Calculated results with some random noise added

zinc-blende SiGe, P substituting for Ge adjacent to B on the Ge sublattice, an ordered alloy | approximate HSE06 | binding energy evaluated at the valence band's top 0.5 eV